Q: What does ML-r²SCAN+rVV10 with HSE06 band edges give for the hexagonal Os(101̄1)/cubic ZnS(110) contact (remark: this method failed a lab check)?
A: The n-type Schottky barrier is 0.96 eV.